Neural-network predictions for real and hypothetical materials (not calculations).

Calculations on Mn4IrAg [P4/mmm] with ML-r2SCAN meta-GGA yield an elastic shear modulus of 63 GPa. Calculations on HfO2 covered by crystalline SbRu with ML-r2SCAN meta-GGA (remark: a learned potential made the glass) yield a work per unit area to separate the interface without relaxation of 0.36 J/m^2. With ML-r2SCAN meta-GGA, we obtain for La5Pt3F [P63/mcm] an elastic shear modulus of 17.3 GPa. With ML-r2SCAN+U, we obtain for Ca2ZrV2SiMoO12 [Pm] a conduction-band effective mass of 3.1 mₑ. With ML-r2SCAN meta-GGA, we obtain for Y4NiIn [F-43m] an electron-phonon resistivity at 300 K of 228 μΩ·cm. Calculations on an InAs/AlGaN (31.25% Al) heterostructure (substrate: AlN(0001)) with ML-HSE06 with spin–orbit coupling (remark: this method failed a lab check) yield a CBM of Al0.3125Ga0.6875N relative to InAs of 1.22 eV. Calculations on amorphous SiO2/HfO2 with a mixed-oxide dipole layer (75% Po, 25% Lu) with ML-r2SCAN meta-GGA (remark: a learned potential made the glass; this method failed a lab check; the HfO2 is largely crystalline) yield a gate threshold voltage shift of -0.772 V. Calculations on Al(111) on LiTaO3(11−20) (lithium niobate structure) with ML-r2SCAN+rVV10 (remark: this method failed a lab check) yield a work of separation of 1.27 J/m^2.